Machine-learning estimates, not calculations

baddeleyite-type HfO2, missing oxygen atom neighboring an interstitial lithium atom / ML-HSE06 / binding energy of the complex for neutral defects (> 0 is attractive) 1.35 eV